Machine-learning estimates for known or invented materials:

Ag2Ti3Ge3 (Cmcm), silver diffusion via vacancies, path: the easiest by ML-r2SCAN on a learned potential's paths → diffusion barrier 0.5 eV
Si13As9 (P2/m), interstitial arsenic, in the growth environment that most promotes this defect by ML-r2SCAN+rVV10 with HSE06 band edges (remark: further charges may be stable) → formation energy ΔE_f with the Fermi level at the center of the bandgap 2.0 eV
glassy ScMoTi (atomic ratio Sc:Mo:Ti = 53:36:11) by ML-r²SCAN (remark: a learned potential made the glass) → ΔE_f 0.2 eV per atom
Hg3Ba2AsSe3O (Pmm2) by ML-GW (G₀W₀@r2SCAN) → estimated bandgap 1.0 eV
UAuSb2 (P4/nmm), Sb and Au on each other's sites, charge: 0 by ML-r²SCAN → energy required to interchange two atoms on nearby lattice sites 1.7 eV
a-Ge0.65Nb0.21Pb0.1La0.04Ox by ML-r2SCAN with HSE06's shift (remark: a learned potential made the glass; this method failed a lab check) → estimated Tauc band gap 4.5 eV
AuAg3Te2 (I4132), (310) face by ML-r²SCAN → valence band maximum below the vacuum level 5.0 eV
Ni(OH)2 bilayer by ML-r2SCAN+rVV10 (remark: this method failed a lab check) → separation energy per unit area 0.64 J/m²
Fr6Sn4Bi2P15Au18 (P4) by ML-r²SCAN → shear modulus G 15 GPa
Pd5B2 contact to N-terminated diamond(110) by ML-r2SCAN with HSE06 band edges (remark: this method failed a lab check) → n-SBH 2.2 eV
single-layer HfS2 in contact with Ti3C2Cl2 by ML-r2SCAN+rVV10 → rigid work of separation 0.2 J/m²
β-Al1.5In0.25Ga0.25O3/β-Al0.5In0.25Ga1.25O3 interface, (010) orientation, at the in-plane lattice constant of β-Al0.75In0.5Ga0.75O3 by an ML model of a dielectric-dependent hybrid+SOC (remark: this method failed a lab check) → ΔE_c (β-Al0.5In0.25Ga1.25O3 relative to β-Al1.5In0.25Ga0.25O3) -0.7 eV
AgBiCr2O8 (I-4m2) by ML-r²SCAN → m_e* 1.6 m_0
AgGaSiO4 (R3c) by ML-r²SCAN → incompressibility 62 GPa
LuNiB4 (I4/mmm) by ML-r²SCAN → incompressibility 206 GPa
AsSbTeSe glass (atomic ratio As:Sb:Te:Se = 24:7:26:43) by ML-r²SCAN (remark: a learned potential made the glass) → static relative permittivity 19
TiAl(101) on Sn-ended SrSnO3(010) (orthorhombic perovskite structure) by ML-r2SCAN+rVV10 (remark: this method failed a lab check) → interface separation energy 3.3 J/m²
GeAsTeSe glass (atomic ratio Ge:As:Te:Se = 19:15:15:51) by ML-r²SCAN (remark: a learned potential made the glass) → static relative permittivity 11
In2S3(001)/SrSe(100) by ML-r2SCAN+rVV10 with HSE06 band edges → ΔE_v (In2S3 relative to SrSe) -0.6 eV
glassy CuFeZrB (atomic ratio Cu:Fe:Zr:B = 38:27:22:13) by ML-r²SCAN (remark: a learned potential made the glass) → ρ 7.5 g/cm³
BeCO3 (beryllium carbonate) (R-3c), vacant oxygen site by ML-HSE06 (remark: further charges may be stable) → ε(+/0) − E_v 2.8 eV
Ca in hcp Co at 500 K by ML-r²SCAN → grain boundary segregation free energy -1.4 eV
amorphous NdO1.29N0.14/GaN by ML-r2SCAN with hybrid band edges (remark: a learned potential made the glass; this method failed a lab check; 4f levels left out) → conduction band discontinuity (Nd1O1.29N0.14 relative to GaN) 1.1 eV
single-layer PtTe2 in contact with IrO2(110) by ML-r2SCAN+rVV10 with HSE06 band edges (remark: this method failed a lab check) → n-SBH 0.8 eV
NbCu3Te4 (P-43m), niobium-site tungsten by ML-HSE06 (remark: further charges may be stable) → ε(0/−) − E_v 1.5 eV
ScGa2 contact to 4H-SiC(0001) by ML-r2SCAN with HSE06 band edges (remark: this method failed a lab check) → n-SBH 1.2 eV
VAsSbSe glass (atomic ratio V:As:Sb:Se = 8:24:20:48) by ML-r2SCAN+D3 (remark: a learned potential made the glass) → formation energy E_f -0.2 eV per atom
Ag (Fm-3m), dilute Ga solute by ML-r²SCAN → dissolution energy from the elemental solute 0.0 eV
NaMg2Al6VGd6O31B3H3 (Cm) by ML-HSE06 → estimated bandgap 3.7 eV
(NH4)2MgBr4·2H2O (P42/mnm) by ML-r2SCAN+rVV10 → estimated bandgap 4.8 eV
glassy FeCoP (atomic ratio Fe:Co:P = 47:40:13) by ML-r²SCAN (remark: a learned potential made the glass) → ρ 7.8 g/cm³
Hf (Pm-3n), dilute P solute by ML-r²SCAN → dissolution energy from the elemental solute -1.1 eV